Surrogate-model predictions

At the ML-predicted r2SCAN+rVV10 level, Fm-3m PtIn2(110) on Im-3m Cs(100) shows a work of separation of 0.99 J/m².
At the ML-predicted r2SCAN+rVV10 level, Pnma YCuS2(001) on P-3m1 La2O2S(0001) shows a work of separation of 0.62 J/m².
According to ML-predicted r2SCAN+rVV10, Sr₂TiO₄(001) (K2NiF4 type) with a Hf(0001) overlayer (remark: this method failed a lab check: a work of adhesion's change between two substrates) has a work of separation of 1.67 J/m².
According to ML-predicted r2SCAN+rVV10, the W(110) [Im-3m]/tetragonal NbAs(001) interface has a work of separation of 4.98 J/m².
At the ML-predicted r2SCAN+rVV10 level, the cubic LaSn₃(110)/hexagonal SrP(10-10) interface (remark: this method failed a lab check: work of separation) shows a work of separation of 1.35 J/m².
At the ML-predicted r2SCAN+rVV10 level, P63/m Ba4Ta2O9(10-12) on Fm-3m CaTe(100) shows a work of separation of 0.69 J/m².
According to ML-predicted r2SCAN+rVV10, the monoclinic YTaO₄(001)/monoclinic GdNbO₄(010) interface has a work of separation of 1.97 J/m².
At the ML-predicted r2SCAN+rVV10 level, F-43m BeSe(110) on Fd-3m C(110) shows a work of separation of 1.23 J/m².
At the ML-predicted r2SCAN+rVV10 level, LaOCl(001) (matlockite type) with a Cu(001) overlayer (remark: this method failed a lab check: a work of adhesion's change between two substrates) shows a work of separation of 0.53 J/m².
At the ML-predicted r2SCAN+rVV10 level, Fm-3m Yb(111) on Pm-3n V3Si(100) shows a work of separation of 2.43 J/m².
According to ML-predicted r2SCAN+rVV10, the hexagonal Ti(10-10)/tetragonal HfH₂(112) interface has a work of separation of 3.38 J/m².
According to ML-predicted r2SCAN+rVV10, the cubic TiN(100)/orthorhombic CrB(010) interface has a work of separation of 5.64 J/m².
At the ML-predicted r2SCAN+rVV10 level, the cubic LaSn₃(111)/cubic ThO₂(111) interface (remark: this method failed a lab check: work of separation) shows a work of separation of 0.88 J/m².
At the ML-predicted r2SCAN+rVV10 level, the cubic ZnS(110)/orthorhombic Zn₂PN₃(100) interface shows a work of separation of 0.66 J/m².
According to ML-predicted r2SCAN+rVV10, the cubic LiGa(111)/cubic ScB₁₂(111) interface has a work of separation of 2.63 J/m².
According to ML-predicted r2SCAN+rVV10, Re(0001) on ThO2(111) (fluorite structure) (remark: this method failed a lab check: a work of adhesion's change between two substrates) has a work of separation of 1.23 J/m².
According to ML-predicted r2SCAN+rVV10, Pnma Sb2Se3(100) on R-3m NaInS2(10-14) has a work of separation of 0.29 J/m².
According to ML-predicted r2SCAN+rVV10, P-31m Ta2N(0001) on P63/mmc Re(10-11) has a work of separation of 6.6 J/m².
According to ML-predicted r2SCAN+rVV10, Fm-3m Al(111) on P-3m1 CaCd2P2(0001) (remark: this method failed a lab check: work of separation) has a work of separation of 0.96 J/m².
According to ML-predicted r2SCAN+rVV10, the cubic CuAu₃(110)/rhombohedral BiFeO₃(11-20) interface (remark: this method failed a lab check: work of separation) has a work of separation of 1.51 J/m².
According to ML-predicted r2SCAN+rVV10, the hexagonal Nb₂GaC(0001)/cubic Ir(100) interface has a work of separation of 6.97 J/m².
At the ML-predicted r2SCAN+rVV10 level, NaCl(001) (rock salt type) with a Cu₃Au(111) overlayer (remark: this method failed a lab check: a work of adhesion's change between two substrates) shows a work of separation of 0.44 J/m².
At the ML-predicted r2SCAN+rVV10 level, I4/mmm La2BiO2(103) on Pm-3m AuZn(110) shows a work of separation of 1.31 J/m².
According to ML-predicted r2SCAN+rVV10, Zr-terminated SrZrO₃(010) (orthorhombic perovskite type) with a Cd(0001) overlayer (remark: this method failed a lab check: a work of adhesion's change between two substrates) has a work of separation of 0.7 J/m².